Wherever a method is named below, the value is a machine-learned estimate of what it would give, not a calculation or measurement. Some random noise has been added.

Estimated r2SCAN | substitutional nitrogen at the SiGe(100) face beneath a layer of HfGe (remark: an idealized interface) | solute segregation energy (energy with the dopant at its preferred interface site less that with it in the semiconductor) | -3.5 eV
Property: interface segregation energy (lowest-energy interface site minus semiconductor bulk site); system: the manganese interstitial at the buried interface of Ta-covered SiGe(110) (remark: an idealized interface); estimated r2SCAN value: -2.2 eV.
With the estimated HSE06 functional, the binding energy Eb (energy cost of separating the pair) for neutral pair from neutral constituents for a Ruᵢ-Oᵢ pair in Ge works out to 0.55 eV.
Next is a defect pair of the tantalum interstitial and a nitrogen atom occupying a silicon lattice site (Ta<sub>i</sub>–N<sub>Si</sub>) in zinc-blende Si<sub>0.5</sub>Ge<sub>0.5</sub> (an ordered alloy), where estimated HSE06 puts the pair binding energy (neutral defects, positive means attraction) at about 2.34 eV.
We report the estimated HSE06 binding energy of the complex for neutral pair from neutral constituents (positive means attraction) for a tin–iron defect pair (Sn$_{\mathrm{Ge}}$–Fe$_{\mathrm{i}}$) in zinc-blende SiGe (modeled as an ordered alloy) as -0.05 eV.
With the estimated r2SCAN functional, the segregation energy (best interface site versus semiconductor bulk, negative values favour pile-up) for the TiC/Si(111) interface with an extra carbon atom between lattice sites (remark: an idealized interface) works out to -2.7 eV.
System: a vacancy of Zn next to Sb on Ga's site in InGaZnO4 (P2/m, an ordered alloy); functional: estimated HSE06; binding energy (positive if they attract) (between neutral defects): about 4.4 eV.
Next is interstitial Cr next to interstitial F in ceria (CeO2) (Fm-3m), where estimated HSE06 puts the E<sub>b</sub> (neutral defects, > 0 is attractive) at 2.7 eV.
Evaluating the dopant segregation energy for the hydrogen interstitial in the interfacial region of Ni<sub>3</sub>Sb (relaxed from COD 1537947)/Si(111) (remark: an idealized interface) with estimated r2SCAN gives about -0.72 eV.
[estimated HSE06] The interstitial-to-cluster binding energy for copper at an interstitial site added to a complex of one vacancy and one Mg on adjoining lattice sites in diamond-cubic Ge (Fd-3m) (remark: all defects neutral) is about 2.7 eV.
Turning to β-YF3-type YF<sub>3</sub>(010) coated with Nb(110), with zirconium at a coverage of 0.92 ML at the boundary (remark: not checked against measurements), the estimated r2SCAN interfacial work of separation (both surfaces relaxed, impurity retained by the one that binds it more strongly) amounts to 0.8 J/m2.
Note on a defect pair of a Na-for-Ge substitution and a C-for-Ge substitution in zinc-blende GeSi (long-range-ordered alloy): binding energy (positive if they attract) (between neutral defects) with estimated HSE06 is 0.2 eV.
Here the bulk-to-interface segregation energy for an extra scandium atom between lattice sites at the interface of Si(100) with an overlayer of alpha-FeSi<sub>2</sub> (tetragonal) (remark: an idealized interface) is given by estimated r2SCAN as about -2.7 eV.
The estimated HSE06 prediction for the Eb (neutral pair from neutral constituents, positive if bound) of substitutional lanthanum adjacent to substitutional niobium in Ge is 3.3 eV.
